Task: estimate the ML-r²SCAN+rVV10 with HSE06 band edges result for P63/mmc Tm(10-11) on R-3c InF3(01-12), fit 2 (remark: this method failed a lab check; 4f levels left out).
Answer: Φ_Bn -0.09 eV